Machine-learning estimates, not calculations

P63mc GaN(11-20) on Fm-3m LuN(100) by estimated r2SCAN+rVV10 → ideal work of separation 1.1 J/m^2
PtAs2 (110)/rhombohedral CuAlO2 (01-12) stack by estimated r2SCAN+rVV10 → ideal work of separation 0.8 J/m^2
Pd5B2 (201)/cubic C (111) stack by estimated r2SCAN+rVV10 (remark: this method failed a lab check: work of separation) → ideal work of separation 4.1 J/m^2
Pm-3m MgAu(111) on Fm-3m Co2MnAl(111) by estimated r2SCAN+rVV10 → ideal work of separation 2.8 J/m^2
P-6m2 MoC(11-20) on P41212 SiO2(001) by estimated r2SCAN+rVV10 (remark: this method failed a lab check: work of separation) → ideal work of separation 2.1 J/m^2
Cr3C (001)/HfB2 (0001) stack by estimated r2SCAN+rVV10 → ideal work of separation 6.5 J/m^2
Ti (10-11)/Cr3C2 (100) stack by estimated r2SCAN+rVV10 → ideal work of separation 5.7 J/m^2
AlB2 (10-11)/Ti6O (0001) stack by estimated r2SCAN+rVV10 → ideal work of separation 4.7 J/m^2
CoSn2 (101)/NaF (100) stack by estimated r2SCAN+rVV10 (remark: this method failed a lab check: work of separation) → ideal work of separation 0.3 J/m^2
MoGe2 (001)/Ag3Sn (100) stack by estimated r2SCAN+rVV10 → ideal work of separation 2.2 J/m^2
Pnma Cr3C2(100) on I-42m Cu2CdGeSe4(001) by estimated r2SCAN+rVV10 (remark: this method failed a lab check: work of separation) → ideal work of separation 2.4 J/m^2
PtTe (0001)/CaCd2As2 (0001) stack by estimated r2SCAN+rVV10 (remark: this method failed a lab check: work of separation) → ideal work of separation 0.6 J/m^2